Machine-learning estimates, not calculations

[ML-estimated r²SCAN+rVV10] rhombohedral AgScO2(01-12) with a fcc Th(100) overlayer (remark: this method failed a lab check: work of separation): separation work = 2.53 J/m^2